BiAsO$_2$S [No. 14] was studied in ML-r²SCAN+D4, where its static k value equals 24.3.

PrClF2 [P21/m] was studied in ML-TASK (remark: 4f levels left out), where its estimated energy gap equals 7.09 eV.

CdCa$_2$ZnF$_8$ [No. 2] was studied in ML-hybrid DFT (HSE06), where its estimated energy gap equals 6.62 eV.

Sc$_2$GaO$_4$ [No. 14] was studied in ML-DFT (r2SCAN), where its direction-averaged phonon thermal conductivity of the isotopically pure crystal at 300 K from the Boltzmann transport equation with r2SCAN equals 3.9 W/(m K).

amorphous Ge26Ga16Se58 was studied in ML-r²SCAN with HSE06's shift (remark: a learned potential made the glass; this method failed a lab check), where its estimated Tauc optical gap equals 1.39 eV.

A dilute Al solute in Sb [R-3m] was studied in ML-r²SCAN+rVV10, where its enthalpy of solution from the pure element equals 0.34 eV.

AlV$_{17}$Cr$_4$Mo$_6$ [No. 146] was studied in ML-DFT-PBEsol, where its bulk modulus equals 221 GPa.

Within ML-r²SCAN+rVV10, amorphous In84Sb9Ga7 oxide (remark: a learned potential made the glass) is found to have a formation energy of -1.79 eV atom⁻¹.

Within ML-r²SCAN+U, La$_2$Cu$_2$O$_5$ [No. 6] (remark: without LO-TO splitting) is found to have a top zone-centre optical mode of 614 cm^-1.

an orthorhombic PtSi(101)/tetragonal MoB(001) stack was studied in ML-r²SCAN+rVV10 (remark: this method failed a lab check), where its work per unit area to separate the interface into two free surfaces equals 3.14 J/m2.

Within ML-hybrid DFT (HSE06), NaCaN [No. 129] is found to have an estimated energy gap of 1.78 eV.

Within ML-r²SCAN+U, ScW2O4 [P-3m1] is found to have an elastic shear modulus of 42.3 GPa.